Estimated by a model fitted to DFT

alpha-GaN, first-neighbour pair formed by substitutional As on the N site and one Na atom in place of a host Ga atom by ML-HSE06 → binding energy (positive if they attract) (between neutral defects) 1.5 eV
cubic Y2O3, interstitial C atom directly beside H at an interstitial site by ML-HSE06 → binding energy (positive if they attract) (between neutral defects) 2.8 eV
beta-Si3N4, single H interstitial as a nearest neighbour of one Y atom in place of a host Si atom by ML-predicted HSE06 → binding energy with pair and constituents neutral 4.61 eV
hafnon, HfSiO4, substitutional Be on the Hf site as a nearest neighbour of a single B atom replacing Si by ML-predicted HSE06 → energy released by the reaction B_Si(+1) + Be_Hf(0) → B_Si–Be_Hf(+1) 1.67 eV
hexagonal La2O3, first-neighbour pair formed by substitutional In on the La site and the Hf_La substitutional defect by ML-predicted HSE06 → binding energy (positive if they attract) (between neutral defects) 0.39 eV
BN [F-43m], Y-on-B substitution immediately neighbouring Al at a site normally held by B by surrogate HSE06 → binding energy (positive if they attract) (Fermi level at the valence band's top) 0.24 eV
monoclinic ZrO2 [P21/c], single Zr vacancy and substitutional Mg on the Zr site side by side by surrogate HSE06 → binding energy with pair and constituents neutral 1.14 eV
zinc-blende CdTe, phosphorus replacing a tellurium atom paired with a Cu_i interstitial by ML-estimated HSE06 → Fermi-level-dependent binding energy at mid-gap 0.61 eV
2H-WS2, V_W-Fe_i pair by surrogate HSE06 → energy gain upon v_W(-2) + Fe_i(0) → v_W–Fe_i(-2) 2.58 eV
bixbyite Sc2O3, 1NN complex of Hf on the Sc sublattice with the W_Sc substitutional defect by surrogate HSE06 → complex binding energy, Hf_Sc(+1) + W_Sc(+1) → Hf_Sc–W_Sc(+2) -0.09 eV
4H-SiC, Br on C's site next to Re on Si's site by surrogate HSE06 → binding energy (positive if they attract) (Fermi level at the conduction band's bottom) 1.92 eV
crystalline InGaZnO4, with Ga and Zn ordered in rows, first-neighbour pair formed by the V_In defect and a single Zn vacancy by surrogate HSE06 → neutral-state association energy 1.17 eV
In0.5Ga0.5As, with In and Ga in alternate (001) planes (the real alloy is mostly random), Ta in place of one In atom next to Zr at an In site by ML-predicted HSE06 → binding energy (positive if they attract) (Fermi level at the conduction band's bottom) 0.08 eV
rock-salt MgO, I occupying one O site with a single Mg interstitial as its nearest neighbour by ML-predicted HSE06 → neutral complex dissociation energy 1.11 eV
Si2N2O [Cmc21], one Ti atom in place of a host Si atom next to Ga substituting for Si by ML-HSE06 → fixed-charge binding energy for Ga_Si(+1) + Ti_Si(0) → Ga_Si–Ti_Si(+1) 0.27 eV
wurtzite AlN, C substituting for Al next to substitutional Se on the N sublattice by surrogate HSE06 → binding energy (positive if they attract) (C_Al(-1) + Se_N(+1) → C_Al–Se_N(0)) 2.6 eV
monoclinic HfO2 [P21/c], one Se atom in place of a host O atom next to one Fe atom in an interstitial position by ML-predicted HSE06 → binding energy of the -1 complex 0.6 eV
tetragonal SnO, Si on O's site next to a vacancy of O by ML-estimated HSE06 → binding energy for E_F pinned at the valence band's top 0.52 eV
SiGe, ordered as zinc blende (the real alloy is random), phosphorus substituting for germanium beside arsenic at a germanium site by ML-estimated HSE06 → binding energy (Fermi level at the conduction band's bottom) 0.02 eV
diamond cubic Si [Fd-3m], first-neighbour pair formed by a single Cr interstitial and substitutional As on the Si site by surrogate HSE06 → binding energy for As_Si(+1) + Cr_i(+1) → As_Si–Cr_i(+2) -0.41 eV
corundum (Al2O3), nearest-neighbor pair of substitutional Sb on the Al sublattice and a C atom occupying an O site by ML-predicted HSE06 → binding energy (positive if they attract) (C_O(+6) + Sb_Al(+2) → C_O–Sb_Al(+8)) -4.02 eV
β-Ga2O3 [C2/m], Ag_Ga-Li_Ga complex by estimated HSE06 → charge-conserving binding energy for Ag_Ga(-2) + Li_Ga(-2) → Ag_Ga–Li_Ga(-4) -1.39 eV
rutile SnO2, single Ni interstitial and Ca substituting for Sn side by side by surrogate HSE06 → fixed-charge binding energy for Ca_Sn(-2) + Ni_i(+2) → Ca_Sn–Ni_i(0) 2.6 eV
α-quartz SiO2 [P3221], complex of the K interstitial and interstitial O at nearest-neighbour separation by ML-estimated HSE06 → neutral binding energy 5.04 eV
HfZrO4 [Pc], Be at a Hf site paired with an O atom at an interstitial site, an ordered alloy by ML-HSE06 → energy lowering upon pairing, Be_Hf(0) + O_i(0) → Be_Hf–O_i(0) 2.02 eV
zircon, ZrSiO4, interstitial Be atom next to Cu substituting for Si by ML-estimated HSE06 → fixed-charge binding energy (q = -1) 3.59 eV
quartz-type GeO2, Y at a Ge site paired with a Cl_i interstitial by ML-HSE06 → binding energy when E_F lies at mid-gap 1.7 eV
zinc-blende InP, Fe_i interstitial beside a V_P vacancy by ML-predicted HSE06 → defect-pair binding energy for v_P(-1) + Fe_i(+1) → v_P–Fe_i(0) 1.41 eV
wurtzite ZnO, Te at an O site paired with an extra, interstitial N atom by surrogate HSE06 → energy lowering upon pairing, Te_O(0) + N_i(0) → Te_O–N_i(0) 0.05 eV